# Approximate values from a learned model for materials that may not exist (not first-principles results)

* Y4Ir3Ag in P4/mmm: ML-hybrid DFT (HSE06) estimated band gap 0.00 eV